Read every value below as a machine-learned estimate of what the stated method would give, not as a calculation or measurement. Some random noise has been added.

In this work, the pairwise binding energy for an extra Ti atom between lattice sites paired with the Sc_Si substitutional defect at nearest-neighbour distance in silicon (remark: all defects neutral) at the estimated HSE06 level is 1.9 eV.
We report the estimated HSE06 binding energy (drop in energy from two distant neutral defects to one neutral pair) for the Nb interstitial directly beside substitutional vanadium on the B site in BN (F-43m) as about 1.46 eV.
With exchange and correlation described by estimated r2SCAN+rVV10, the relaxed work of adhesion for Al(111) on SnO2(110) (rutile structure) with 0.75 ML of C trapped beneath the film (remark: this method failed a lab check: a work of adhesion's change between two substrates) is 1.6 J/m2.
For one Se atom in place of a host Ge atom at the boundary between Ge(001) and a film of CaSi (remark: an idealized interface), the dopant segregation energy (best interface site relative to the semiconductor interior, negative if the interface is preferred) expected from estimated r2SCAN is -4.8 eV.
The short answer is that the estimated r2SCAN interface segregation energy (referenced to the dopant inside the semiconductor, negative if the best interface site attracts it) for an interface between TaN and Ge(001) containing one Cl atom in an interstitial position (remark: an idealized interface) is about -3.0 eV.
Next is one Sb atom in place of a host Ge atom and Al at an interstitial site in adjacent positions in the quartz-type GeO2 lattice, where estimated HSE06 puts the pairing energy (isolated neutral defects minus neutral pair, positive if bound) at about 2.1 eV.
The estimated HSE06 functional places the pair binding energy (neutral charge states, negative if unbound) for the nearest-neighbour pair of the Au_Ga substitutional defect and In occupying one Ga site in zinc-blende GaSb at 0.4 eV.
